According to ML-r²SCAN+rVV10, NiYZrSe3 (space group Pnma) has an unscreened plasma frequency of 1.58 eV.
At the ML-r²SCAN+U level, CoFe2SrTe4O13 (space group P2/m) shows a CBM effective mass of 20.8 m_e.
According to ML-r²SCAN+rVV10, a (0001) slab of BiPbO2F (space group P3m1) has an ionization potential of 5.66 eV.
According to ML-r²SCAN+rVV10 with HSE06 band edges, NaCl(110) covered by CuZn(110) has an n-type Schottky barrier of 2.98 eV.
According to ML-r²SCAN+rVV10 with HSE06 band edges, orthorhombic Pd2B(101) on top of cubic Cs2PbCl6(111) (remark: this method failed a lab check) has an n-type Schottky barrier of 0.03 eV.
According to ML-r²SCAN with HSE06's shift, glassy In0.57Zn0.37W0.06O1.405 (remark: a learned potential made the glass; this method failed a lab check) has an estimated Tauc optical gap of 2.40 eV.
At the ML-r²SCAN+rVV10 level, a (11-20) slab of Mg3PN (space group R-3c) shows a specific surface energy of 1.41 J m-2.
At the ML-r2SCAN level, amorphous Co79Nb11Hf4Si6 (remark: a learned potential made the glass; the modulus is about 15% above a fully relaxed glass's) shows an elastic modulus (E) of 159 GPa.
According to ML-r2SCAN, the (111) surface of La3ReO6 (space group P21/c) has a specific surface energy of 0.91 J m-2.
According to ML-PBEsol, a (110) slab of Fe2C (space group Pnnm) has a specific surface energy of 2.43 J m-2.
At the ML-r2SCAN level, Hg3La2 (space group I4/mmm) shows an E_f of -0.57 eV/atom.
At the ML-r2SCAN level, HgSm4S2 (space group Cmcm) shows a resistivity ρ at 300 K of 92 μΩ·cm.